Predictions of a model fitted to DFT for real and hypothetical materials (not simulated directly).

Within ML-r²SCAN+rVV10 with HSE06 band edges, Fd-3m Si(110) on R-3m LiRhO2(10-14) is found to have a VBO (film − the substrate) of 1.08 eV.
BAs(110) (F-43m) with a SnTe(100) (Fm-3m) overlayer was studied in ML-r²SCAN+rVV10 with HSE06 band edges, where its VBO (film − the substrate) equals 0.47 eV.